A machine-learned model estimated all of the following values to approximate the stated functional; they are not calculations or measurements. Some random noise has been added.

Our surrogate r²SCAN estimate of the interfacial work of separation for W (110) bonded to N-terminated tungsten carbide-type TaN (10-12) with N at 0.75 monolayer coverage in between (remark: not checked against measurements) is 1.3 J m-2.
Surrogate r2SCAN+rVV10 predicts the relaxed separation work for Rh (111) bonded to SrHfO3 (001) with B at 5.3 atoms per nm² in between (remark: this method failed a lab check: a work of adhesion's change between two substrates) to be 2.1 J m-2.
The entry for a film of CoAl (110) on LiAlO2 (100) with H at an areal density of 12.5 nm^-2 at the interface (remark: not checked against measurements) records the surrogate r²SCAN film-substrate work of separation (including relaxation, with the impurity remaining on the surface where it is more stable) as about 0.1 J m-2.
In surrogate r²SCAN, the relaxed work of adhesion associated with Ta-terminated ε-TaN-type TaN (0001) covered first with H impurities at 1.0e15 cm⁻² and then with Ni (111) (remark: not checked against measurements) is 3.2 J m-2.
Property: impurity-modified work of separation; system: Ag (111)/baddeleyite-type ZrO2 (111) with N at a dose of 1.0e15 cm^-2 between film and substrate (remark: not checked against measurements); surrogate r²SCAN value: 0.0 J m-2.
[surrogate r²SCAN] The relaxed separation work (lower of the values for leaving the impurity on the film or on the substrate) for TiN (001) in contact with Mo2C (111) across an interface containing H at a coverage of 0.56 ML (remark: not checked against measurements) is 1.0 J m-2.
The entry for MoSi-terminated Mo3Si (001) covered first with 10.9 B atoms per square nanometre and then with In (101) (remark: this method has passed no lab check, and failed one on pairs that react) records the surrogate r2SCAN+rVV10 work of separation as 1.37 J m-2.
In the case of the Cu (111)/MoSi-terminated Mo3Si (001) interface after the addition of 1.2e15 atoms/cm² of N (remark: this method has passed no lab check, and failed one on pairs that react), the relaxed adhesion energy (work per area to split the interface, minimized over which surface keeps the impurity) from surrogate r2SCAN+rVV10 is 2.0 J m-2.
For the interface between CuAu (101) and tetragonal zirconia-type ZrO2 (001) containing 0.55 ML of H (remark: not checked against measurements), surrogate r²SCAN gives the work of separation (relaxed separated slabs minus the joined interface, per unit area, with the impurity on its preferred side) as about 0.21 J m-2.
Question: For Cu (111) on TaN-terminated ε-TaN-type TaN (11-21) with F impurities at 2.9e14 cm⁻² where the two meet (remark: not checked against measurements), what is the relaxed interfacial work of separation in surrogate r²SCAN? Answer: 1.1 J m-2.
For a film of Nb (110) on baddeleyite-type HfO2 (-111) with B at a dose of 4.6e14 cm^-2 at the interface (remark: this method failed a lab check: a work of adhesion's change between two substrates), we find the surrogate r2SCAN+rVV10 relaxed work of separation (cost per unit area of detaching the film, with the impurity on the more favourable face) to be 1.9 J m-2.
[surrogate r²SCAN] The relaxed film-substrate work of separation for Al (001) bonded to ReB2 (10-10) with an amount of Zr equivalent to 0.88 ML in between (remark: not checked against measurements) is 3.2 J m-2.
For Ru (0001) in contact with Ga-terminated Ti2GaC (0001) across an interface containing 7.0 atoms/nm² of Cl (remark: this method has passed no lab check, and failed one on pairs that react), the relaxed separation work at the surrogate r2SCAN+rVV10 level of theory is about 0.6 J m-2.
Using surrogate r2SCAN+rVV10, we find that the relaxed adhesion energy (work per area to split the interface, minimized over which surface keeps the impurity) for the W (110)/MoSi2 (101) interface after the addition of O at 5.6 atoms per nm² (remark: this method has passed no lab check, and failed one on pairs that react) is 2.50 J m-2.
Checked the surrogate r2SCAN+rVV10 interfacial work of separation (both surfaces relaxed, impurity retained by the one that binds it more strongly) for Ni (111) on Ti-terminated Ti3AlC2 (0001) with Cl at a coverage of 1/2 ML between them (remark: this method has passed no lab check, and failed one on pairs that react) and got 0.4 J m-2.
Going by surrogate r²SCAN, the relaxed separation work for the Cr (110)-on-N-terminated ε-TaN-type TaN (11-21) interface carrying 12.9 atoms of P per square nanometre (remark: not checked against measurements) should be about 1.20 J m-2.
The surrogate r2SCAN+rVV10 relaxed adhesion energy (work per area to split the interface, minimized over which surface keeps the impurity) for K (110) in contact with TaN-terminated tungsten carbide-type TaN (10-11) across an interface containing B at 8.9 atoms per nm² (remark: this method has passed no lab check, and failed one on pairs that react) is 1.5 J m-2.
For the relaxed interfacial work of separation for CuAu (101) on WO2 (100) with a sheet density of 1.1e15 Zr atoms per cm² trapped beneath the film (remark: not checked against measurements), the surrogate r²SCAN value is 2.99 J m-2.
